SrBiSe3 (P212121)
functional: ML-r2SCAN+rVV10
energy spacing of the two uppermost valence bands: 0.00 eV